ML-HSE06 hybrid DFT predicts that ordered Sr$_{0.8}$Ca$_{0.2}$F$_2$ in I4/m has a birefringence of 0.00.